Estimates, from a fitted model

The room-temperature ML-estimated lattice thermal conductivity of BaSrSn0.9Ge0.1 comes to 0.56 W/m·K. The room-temperature ML-estimated lattice thermal conductivity of In2PSb comes to 13.1 W/m·K. The room-temperature ML-estimated lattice thermal conductivity of CsPrSiS4 comes to 1.09 W/m·K. The room-temperature ML-estimated lattice thermal conductivity of Sr5Ga2Sb6 comes to 0.98 W/m·K.